Surrogate-model predictions

formula & functional & work of separation [J/m²] \\
\hline
Pt$_3$Si (110) covered by SrAg$_5$ (10$\bar{1}$0) & ML-r2SCAN+rVV10 & 2.6 \\
Im-3m Cs(110) on Fm-3m Cu(110) & ML-r2SCAN+rVV10 & 0.9 \\